amorphous As18Ge22Se51Te9 by ML-r2SCAN+rVV10 (remark: a learned potential made the glass) => E_form -0.1 eV/atom
amorphous 56ZnO–28SnO2–16MgO (mol%) by ML-r2SCAN+rVV10 (remark: a learned potential made the glass) => E_form -1.8 eV/atom